Calculated results with some random noise added

## wurtzite GaN (space group P63mc), C on Ga's site next to Mn on Ga's site
approximate HSE results
binding energy E$_{b}$ for C$_{Ga}$ (q = +1) + Mn$_{Ga}$ (q = +1) -> (C$_{Ga}$–Mn$_{Ga}$) (q = +2) (positive = bound): 0.42 eV

## HfO$_{2}$ (space group #29), complex of substitutional nitrogen on the oxygen site and substitutional strontium on the hafnium site
approximate HSE results
binding energy E$_{b}$ for N$_{O}$ (q = +3) + Sr$_{Hf}$ (q = -1) -> (N$_{O}$–Sr$_{Hf}$) (q = +2) (positive = bound): 1.9 eV

## diamond cubic Si (space group Fd-3m), Sn on Si's site next to interstitial Ni
approximate HSE results
remark: Sn_Si–Ni_i(0) is lower with its parts further apart
binding energy E$_{b}$ for Sn$_{Si}$ (q = 0) + Ni$_{i}$ (q = 0) -> (Sn$_{Si}$–Ni$_{i}$) (q = 0) (positive = bound): -0.5 eV

## HfZrO$_{4}$ (space group #7), complex of substitutional carbon on the oxygen site and substitutional nitrogen on the oxygen site, long-range-ordered alloy
approximate HSE results
remark: a level of C_O–N_O may be missing
(0/−1) acceptor level above the valence band: 4.02 eV

## alpha-Al$_{2}$O$_{3}$, complex of substitutional carbon on the aluminum site and substitutional carbon on the oxygen site
approximate HSE results
remark: a level of C_Al–C_O may be missing
(+3/0) transition level below the conduction band: 5.14 eV

## AlAs (space group F-43m), Li migration by the interstitial mechanism, zinc-blende, charge +1
approximate HSE results
migration barrier for 3D diffusion: 0.21 eV

## α-quartz SiO$_{2}$ (space group #154), complex of substitutional nitrogen on the oxygen site and substitutional nitrogen on the oxygen site
approximate HSE results
remark: the host may rearrange around N_O–N_O(+2)
binding energy E$_{b}$ for N$_{O}$ (q = +1) + N$_{O}$ (q = +1) -> (N$_{O}$–N$_{O}$) (q = +2) (positive = bound): 1.85 eV

## 4H-SiC (space group #186), complex of substitutional sulfur on the carbon site and antisite silicon on the carbon sublattice
approximate HSE results
binding energy E$_{b}$ for neutral pair from neutral constituents (positive = bound): 0.62 eV